Estimates, from a fitted model

# ML-estimated bandgap [eV]; ML-estimated heat conductivity [W/(m K)]; ML-estimated bulk modulus B [GPa]; ML-estimated Debye temperature Θ_D [kelvins]; ML-estimated shear modulus [GPa]
K₀.₉₈Cs₀.₀₂AsSe₂ | 1.76 0.99 15.3 158 8
Cd₀.₇₈Zn₀.₂₂S | 2.61 5.7 63 236 20
Mg₀.₈₅Cd₀.₁₅S | 4.15 2.34 72 438 42
BaMg₂As₂ | 1.55 4.95 44.8 318 36
HfS₁.₅₈Te₀.₄₂ | 1.13 3.74 37.5 213 25
Hf₁.₆Ti₀.₄CN₄ | 2.42 3.70 155 334 41
Gd0.8Nd0.2H7C2SO8 | 5.11 1.48 40.2 341 16
Ga₁.₉₁Zr₀.₀₉O₃ | 5.09 6.7 186 558 79
Ag₀.₅Cs₁.₅MoO₄ | 3.46 0.80 28.6 184 11
Gd₀.₉Al₁.₁O₃ | 7.03 5.8 190 612 120
Rb₀.₀₅Cs₀.₉₅PbI₃ | 1.85 0.251 12.2 103 6.5
V₂S₀.₁₂O₂.₈₈ | 0.46 5.2 187 582 80
CsErCdS₃ | 3.22 1.10 30.7 198 18
K2Al3In4AgSe12 | 2.25 0.61 25.9 184 13
Sr2Hf2O7 | 5.84 4.03 160 473 90
WS₁.₅O₀.₅ | 1.96 35.4 69 263 48